Rb3Nb3O6(BO3)2 (P31m) by ML-r2SCAN => highest longitudinal-optic mode frequency at the Brillouin zone centre 1400 cm^-1
Bi2Te2Se (P21/m) by ML-r²SCAN+rVV10 => highest longitudinal-optic mode frequency at the Brillouin zone centre 169 cm^-1
AgSO3 (P-1) by ML-r²SCAN+rVV10 => highest longitudinal-optic mode frequency at the Brillouin zone centre 1261 cm^-1
Tl8Ru3RhF24 (Pm) by ML-r2SCAN => highest longitudinal-optic mode frequency at the Brillouin zone centre 632 cm^-1
Ca2Ba3O8 (C2/m) by ML-r²SCAN+U => highest longitudinal-optic mode frequency at the Brillouin zone centre 862 cm^-1
TlCuHfSe3 (Cmcm) by ML-r²SCAN+rVV10 => highest longitudinal-optic mode frequency at the Brillouin zone centre 223 cm^-1
Cs6HF5 (C2/m) by ML-r2SCAN => highest longitudinal-optic mode frequency at the Brillouin zone centre 515 cm^-1
UAlP4N9 (P4/mmm) by ML-r2SCAN => highest longitudinal-optic mode frequency at the Brillouin zone centre 1298 cm^-1